Estimates, from a fitted model

# ML-estimated fundamental gap [eV]; ML-estimated isotropic shear modulus [GPa]; ML-estimated hardness [HV]; ML-estimated Debye temperature [K]
NdMgSbO 1.53 40 529 305
Cs2Si(PS3)2 3.04 7.4 118 167
ZnNi0.7Co0.3Cr4S8 1.11 41 542 378
Sr2Br2O 4.96 16 134 204
Zr0.75Ti0.25TeO5 3.52 71 815 487
ZnBiSe2Cl 1.44 16 105 182
copper cadmium iodide Cu2CdI4 2.80 10 101 129
Na4Mg(TiS3)2 1.33 24 250 336